compound  symmetry  theory  VBM depth below vacuum [eV]
(11-20) MgSTeZn surface  P3m1, no. 156  ML-r2SCAN+rVV10  5.71
(100) MgTe2 surface  Pa-3, no. 205  ML-r2SCAN+rVV10  5.34